Formula  Symmetry  Case  Theory  Surface energy σ [J/m^2]
Sr3LaSc8O16  Pm  (001) surface  ML-r²SCAN  1.20
BaAgAuS$_2$(113) slab  Cmme  -  ML-r2SCAN+rVV10  0.63
tetragonal DyCo2Si2(103) slab  P4/nmm  -  ML-r²SCAN  1.84
Zr$_3$TiN$_4$(100) slab  Cmmm  -  ML-r²SCAN  1.54
Ca$_5$RhAu$_4$(100) slab  P4/mmm  -  ML-r²SCAN  0.93
HfMnZn2  R-3m  (0001) surface  ML-r²SCAN  1.70
Tl$_2$YBr$_5$(100) slab  Pnma  -  ML-r²SCAN  0.14
In$_2$TiTe(111) slab  Pmma  -  ML-r²SCAN  0.49